ML-r2SCAN+rVV10 with HSE06 band edges gives F on the Te site (F_Te) in Cu6NbVTe8 (P-42m) (remark: further charges may be stable) a charge-state transition level (+/0) referenced to the VBM of 0.44 eV.